Estimates, from a fitted model

# ML-estimated electron work function [electron-volts]; ML-estimated ΔH_f [eV/atom]; ML-estimated heat conductivity [W/(cm K)]; ML-estimated volume per atom [Å³]
EuAgSn = 3.58, -0.59, 0.0194, 25.7
CsCoP4O12 = 4.66, -2.34, 0.0212, 14.38
Cs₀.₂Rb₀.₈Fe₂As₂ = 1.07, -0.37, 0.0249, 22.5
LiFe₂As₂ = 3.01, -0.36, 0.0362, 15.20
Zn₂HN = 4.40, -0.12, 0.060, 12.33
Gd₃Sb₂TeOs = 3.54, -1.05, 0.0114, 27.1
Cs₂Si₂S₅ = 4.29, -1.27, 0.0098, 30.2
RhIn₂ = 4.32, -0.41, 0.315, 19.42
TlBi0.37Sb0.63Te2 = 4.77, -0.24, 0.0080, 33.1
AgTi₂ = 3.98, -0.03, 0.285, 17.21
La₀.₉₂B₆.₀₉Gd₀.₀₈ = 2.82, -0.53, 0.73, 10.28
NaNi₂S₂ = 3.82, -0.68, 0.072, 16.11
SnBi₂.₄Sb₁.₆Te₇ = 5.10, -0.21, 0.0066, 32.6
Mn₀.₆₅₆₈Ni₁₅.₇₆₃₂Ge₄ [Cmcm] = 4.89, -0.25, 0.194, 11.39
Ge₃AsH₉ = 4.76, 0.09, 0.0338, 14.16
SiNb₂ = 4.11, -0.61, 0.275, 16.25
SnTe2 = 5.13, -0.21, 0.0166, 31.5
Zn₁.₆Sn₀.₄N₂ = 4.62, -0.09, 0.156, 12.04
YCd₀.₄₆₅Mn₀.₄₆₅Sb₂ = 4.32, -0.73, 0.105, 25.5
K₄CaP₂ = 2.55, -0.59, 0.0131, 34.5
ErNbSe4 [I41/acd] = 4.99, -1.32, 0.0131, 24.3
VCu₂P₁₂ = 5.19, -0.22, 0.0475, 17.33
Ta₂O₃ = 3.85, -2.59, 0.071, 12.56
Au0.95Hg0.05Br = 5.34, -0.12, 0.0053, 27.5